Surrogate-model predictions

{"formula": "HfO2", "sg": "Pca21", "case": "Mg on Hf's site next to W on Hf's site", "xc": "ML-predicted HSE06", "binding energy of the -5 complex [eV]": -0.73}
{"formula": "4H-SiC", "case": "substitutional Co on the Si site and Ge occupying one Si site side by side", "xc": "ML-estimated HSE06", "energy lowering upon pairing, Co_Si(0) + Ge_Si(0) → Co_Si–Ge_Si(0) [eV]": -0.01}
{"formula": "wurtzite GaN", "sg": "P63mc", "case": "P on Ga's site next to Se on N's site", "xc": "estimated HSE06", "neutral complex dissociation energy [eV]": 0.96}
{"formula": "theta-Al2O3", "case": "interstitial Mn next to C at an interstitial site", "xc": "ML-HSE06", "binding energy (positive if they attract) (C_i(-2) + Mn_i(0) → C_i–Mn_i(-2)) [eV]": 0.95}
{"formula": "cubic CaF2", "case": "Y occupying one Ca site with Mn at a site normally held by Ca as its nearest neighbour", "xc": "ML-predicted HSE06", "association energy for Mn_Ca(-1) + Y_Ca(+1) → Mn_Ca–Y_Ca(0) [eV]": 0.71}
{"formula": "diamond-cubic Ge", "sg": "Fd-3m", "case": "nearest-neighbour pair of B at a site normally held by Ge and N at an interstitial site", "xc": "surrogate HSE06", "pair binding energy at total charge -1 [eV]": 0.65}
{"formula": "rutile TiO2", "sg": "P42/mnm", "case": "As_Ti substitutional defect and Mg at a site normally held by Ti side by side", "xc": "estimated HSE06", "binding energy of the complex formed via As_Ti(-1) + Mg_Ti(-2) → As_Ti–Mg_Ti(-3) [eV]": 0.02}
{"formula": "beta-Ga2O3", "case": "complex of a beryllium atom occupying a gallium site and an extra, interstitial iron atom", "xc": "ML-estimated HSE06", "association energy for Be_Ga(0) + Fe_i(+2) → Be_Ga–Fe_i(+2) [eV]": 0.94}
{"formula": "diamond cubic Si", "sg": "Fd-3m", "case": "interstitial Cr next to interstitial F", "xc": "ML-HSE06", "defect-pair binding energy for Cr_i(+1) + F_i(-1) → Cr_i–F_i(0) [eV]": 1.06}
{"formula": "C", "sg": "Fd-3m", "case": "nearest-neighbor pair of substitutional silicon on the carbon sublattice and fluorine replacing a carbon atom", "xc": "estimated HSE06", "complex binding energy for total charge -1 [eV]": 2.89}
{"formula": "Si2N2O", "sg": "Cmc21", "case": "complex of sodium on the silicon site and a P_Si substitution", "xc": "ML-HSE06", "complex binding energy, Na_Si(-2) + P_Si(+1) → Na_Si–P_Si(-1) [eV]": 2.08}
{"formula": "β-Si3N4", "case": "single Re atom replacing Si directly beside the Mg_Si substitutional defect", "xc": "ML-HSE06", "binding energy (positive if they attract) (Fermi level at mid-gap) [eV]": 1.42}
{"formula": "Hf0.5Zr0.5O2 in hafnia's polar orthorhombic form, with Hf and Zr in alternate (001) planes", "case": "H interstitial beside Mg substituting for Zr", "xc": "estimated HSE06", "binding energy, neutral complex from neutral partners [eV]": 4.73}
{"formula": "zinc-blende InP", "case": "nearest-neighbour configuration of substitutional As on the P site and Li on the In sublattice", "xc": "surrogate HSE06", "binding energy of the neutral pair [eV]": 0.55}
{"formula": "wurtzite ZnO", "sg": "P63mc", "case": "interstitial Be atom and substitutional Sn on the Zn site side by side", "xc": "ML-HSE06", "binding energy (positive if they attract) (between neutral defects) [eV]": 0.01}
{"formula": "baddeleyite (ZrO2)", "case": "Cl_O substitutional defect next to interstitial N", "xc": "ML-predicted HSE06", "binding energy (Fermi level at the host's own trapped hole's level) [eV]": -0.74}
{"formula": "BN", "sg": "F-43m", "case": "interstitial Fe as a nearest neighbour of Ag at a site normally held by B", "xc": "surrogate HSE06", "energy gain upon Ag_B(0) + Fe_i(+2) → Ag_B–Fe_i(+2) [eV]": 1.52}
{"formula": "wurtzite AlN", "case": "nearest-neighbor pair of a Zn_Al substitution and Cd on the Al site", "xc": "surrogate HSE06", "E_B (neutral) [eV]": 0.19}
{"formula": "InGaZnO4", "sg": "P2/m", "case": "Ag on In's site next to La on In's site, an ordered alloy", "xc": "ML-predicted HSE06", "binding energy when E_F lies at the conduction band's bottom [eV]": 0.14}
{"formula": "2H-WSe2", "case": "nearest-neighbor pair of an extra, interstitial Co atom and Re replacing a W atom", "xc": "ML-predicted HSE06", "binding energy for all-neutral constituents [eV]": 0.5}
{"formula": "tetragonal SrTiO3", "case": "S_O substitutional defect adjacent to one Ge atom in place of a host Sr atom", "xc": "ML-HSE06", "binding energy in the neutral charge state [eV]": 0.6}
{"formula": "bixbyite In2O3", "case": "substitutional titanium on the indium sublattice next to a N_i interstitial", "xc": "estimated HSE06", "binding energy in the neutral charge state [eV]": 1.4}
{"formula": "molybdenite (MoS2)", "sg": "P63/mmc", "case": "1NN complex of the Co_i defect with one Fe atom in place of a host Mo atom", "xc": "estimated HSE06", "binding energy with the Fermi level at mid-gap [eV]": 0.03}
{"formula": "hafnon, HfSiO4", "case": "Ba on Si's site next to interstitial Cl", "xc": "ML-predicted HSE06", "fixed-charge binding energy (q = +2) [eV]": 1.15}